Calculated results with some random noise added

Formula & Symmetry & Case & Theory & Remark & Result \\
\hline
monoclinic HfO2 & - & La on the Hf sublattice next to H at an interstitial site & approximate HSE06 & - & binding energy (positive if they attract) (La_Hf(0) + H_i(+1) → La_Hf–H_i(+1)) -0.05 eV \\
β-Ga2O3 & C2/m & Cl_O-S_O pair & approximate HSE06 & Cl_O–S_O(+5) may not be converged & transition level for +5/+3 relative to the VBM 0.92 eV \\
h-BN & P63/mmc & Si at a site normally held by B next to Be at a site normally held by B & approximate HSE06 & - & transition level below conduction band (+1/0) 5.22 eV \\
fluorite CaF2 & - & vacant Ca site beside O on the F site & approximate HSE06 & the host may rearrange around O_F–v_Ca(-1); O_F–v_Ca can rearrange into a lower defect & ε(-1/-2) − E_V 3.76 eV \\
hexagonal La2O3 & P-3m1 & first-neighbour pair formed by Sr at a site normally held by La and Si on the La sublattice & approximate HSE06 & - & binding energy of the complex formed via Si_La(-1) + Sr_La(-1) → Si_La–Sr_La(-2) 0.34 eV \\
diamond cubic Si & - & single Au atom replacing Si in the first coordination shell of the Si interstitial & approximate HSE06 & - & stabilization energy of the pair in Au_Si(-1) + Si_i(0) → Au_Si–Si_i(-1) 2.62 eV \\
Hf0.5Zr0.5O2 in hafnia's polar orthorhombic form, with Hf and Zr in alternate (001) planes & - & empty O lattice site immediately neighbouring a single Sc atom replacing Hf & approximate HSE06 & - & -2/-3 level relative to the VBM 4.93 eV \\
3C-SiC & - & nearest-neighbor pair of a vacant Si site and Al substituting for Si & approximate HSE06 & Al_Si–v_Si(0) can rearrange into a lower defect; Al_Si–v_Si can rearrange into a lower defect; Al_Si(0) may not be converged; v_Si can rearrange into a lower defect & binding energy (positive if they attract) (between neutral defects) 0.66 eV \\